Ag4P3Se4 [P-1] | ML-r2SCAN and r2SCAN+rVV10 | electronic permittivity: 8.8